These notes report only estimates from a machine-learned model of what the named methods would give, not calculations or measurements. Some random noise has been added.

For the binding energy (cost of moving the two defects far apart, all species neutral) of interstitial Pd with the Fe interstitial as its nearest neighbour in In2O3 (Ia-3), ML-HSE06 yields 1.4 eV.
ML-HSE06 puts the pair binding energy for the nearest-neighbour configuration of the Ta interstitial and interstitial Au in litharge-type SnO (remark: all defects neutral) at 0.49 eV.
Question: For the V_Al defect in the first coordination shell of a single In atom replacing Al in zinc-blende AlAs, what is the neutral binding energy (referenced to the two isolated neutral defects, positive if pairing is favoured) in ML-HSE06? Answer: 0.3 eV.
The ML-HSE06 prediction for the pair stabilization energy (energy saved by combining two neutral defects into a neutral complex) of wurtzite AlN with an extra Zn atom between lattice sites sitting right next to Sb on the Al sublattice is 0.09 eV.
For the neutral-pair binding energy of a defect pair in hexagonal La2O3 with the Cu_i defect next to the Sc_i defect, ML-HSE06 yields about 0.9 eV.
ML-HSE06 binding energy (drop in energy from two distant neutral defects to one neutral pair) for Cl occupying one S site paired with Ni at an interstitial site at nearest-neighbour distance in ZnS: 1.05 eV.
Turning to S at a site normally held by Se immediately neighbouring one Ni atom adsorbed on the sheet in monolayer WSe2, the ML-HSE06 neutral-pair binding energy amounts to about 0.2 eV.
In the case of an interstitial F atom next to substitutional W on the Cu site in cuprite Cu2O, the defect-pair binding energy (all species neutral, positive for attraction) from ML-HSE06 is 2.12 eV.
